Machine-learning estimates, not calculations

| crystal | functional | remark | work of separation [J/m²] |
|---|---|---|---|
| SrSn(010) deposited on Mg₄Nb₂O₉(0001) | ML-predicted r2SCAN+rVV10 | this method failed a lab check: work of separation | 1.2 |
| Al(001)/Cu₂O(111) (cuprite structure) interface | ML-predicted r2SCAN+rVV10 | this method failed a lab check: a work of adhesion's change between two substrates | 2.3 |